Rough figures, taken from calculations and perturbed at random.

The VBO (In0.625Ga0.375As0.875Sb0.125 − AlAs0.8125Sb0.1875) obtained with approximate HSE06 with spin–orbit coupling for the In0.625Ga0.375As0.875Sb0.125–AlAsSb (18.75% Sb) heterointerface on InP(110) is 0.5 eV.
The VBO (β-Al1.5In0.5O3 − β-Ga2O3) for the β-(Al0.75In0.25)2O3–β-Ga2O3 heterointerface on β-Ga2O3(001) (remark: this method failed a lab check: barrier for holes), according to approximate dielectric-dependent hybrid with spin–orbit coupling, is about -0.18 eV.
Within the approximate HSE06 with spin–orbit coupling approximation, the VBO (Hg0.25Zn0.75S0.8125Te0.1875 − Zn0.625Mg0.375S0.4375Se0.5625) for the Hg0.25Zn0.75S0.8125Te0.1875–Zn0.625Mg0.375S0.4375Se0.5625 heterointerface on GaAs(001) takes the value about 0.9 eV.
Q: What is the approximate HSE06 with spin–orbit coupling VBO (Zn0.125Cd0.8125Mg0.0625Se − CdSe) for Zn0.125Cd0.8125Mg0.0625Se/CdSe on GaSb(001)? A: -0.07 eV.
We consider the InAs–In0.6875Ga0.3125As0.5625Sb0.4375 heterointerface on GaSb(001), for which the approximate HSE06 with spin–orbit coupling VBO (InAs − In0.6875Ga0.3125As0.5625Sb0.4375) is about -0.25 eV.
The value we adopt for the approximate HSE06 with spin–orbit coupling VBO (In0.4375Al0.3125Ga0.25As0.4375P0.5625 − In0.5Al0.125Ga0.375As0.25P0.75) of In0.4375Al0.3125Ga0.25As0.4375P0.5625/In0.5Al0.125Ga0.375As0.25P0.75 on GaAs(001) is 0.2 eV.
Here the VBO (Si0.375Ge0.53125Sn0.09375 − Ge) for the Si0.375Ge0.53125Sn0.09375–Ge heterointerface on Ge(001) is given by approximate HSE06 with spin–orbit coupling as about -0.16 eV.
For reference, the approximate HSE06 with spin–orbit coupling VBO (In0.375Al0.4375Ga0.1875As − InAs0.25P0.75) for the In0.375Al0.4375Ga0.1875As–InAsP (75% P) heterointerface on InP(001) is 0.02 eV.
For reference, the approximate HSE06 with spin–orbit coupling VBO (CdS0.125Se0.5625Te0.3125 − MgS0.5Te0.5) for the CdS0.125Se0.5625Te0.3125–MgSTe (50% Te) heterointerface on ZnTe(001) is about 0.50 eV.
The predicted VBO (SrZrO3 − YInO3) for the SrZrO3–YInO3 heterointerface on SrZrO3(001), using approximate dielectric-dependent hybrid with spin–orbit coupling, is -0.9 eV.
With the approximate HSE06 with spin–orbit coupling functional, the VBO (Al0.375Ga0.625As − AlAs0.9375P0.0625) for Al0.375Ga0.625As/AlAs0.9375P0.0625 on AlAs0.75P0.25(110) works out to about 0.1 eV.
In the case of Si0.40625Ge0.59375/Si on Si0.40625Ge0.59375(001), the VBO (Si0.40625Ge0.59375 − Si) from approximate HSE06 with spin–orbit coupling is about 0.44 eV.
Note on the SiGe (96.875% Ge)–SiGe (12.5% Ge) heterointerface on Si(001): VBO (Si0.03125Ge0.96875 − Si0.875Ge0.125) with approximate HSE06 with spin–orbit coupling is about 0.8 eV.
Approximate dielectric-dependent hybrid with spin–orbit coupling | the SrTiO3–Ba0.5Sr0.5TiO3 heterointerface on KTaO3(001) | VBO (SrTiO3 − Ba0.5Sr0.5TiO3) | 0.00 eV
Approximate HSE06 with spin–orbit coupling predicts the VBO (In0.6875Ga0.3125As0.5625P0.4375 − In0.375Al0.625As) for In0.6875Ga0.3125As0.5625P0.4375/In0.375Al0.625As on InP(001) to be about 0.13 eV.
With approximate HSE06 with spin–orbit coupling, the VBO (Si0.84375Ge0.15625 − Si0.9375Sn0.0625) for the SiGe (15.625% Ge)–SiSn (6.25% Sn) heterointerface on Si0.75Ge0.25(001) is about 0.1 eV.
The predicted VBO (Al0.3125Ga0.6875N − In0.0625Ga0.9375N) for the AlGaN (31.25% Al)–InGaN (6.25% In) heterointerface on GaN(0001) (remark: this method failed a lab check: barrier for holes), using approximate HSE06 with spin–orbit coupling, is about -0.43 eV.
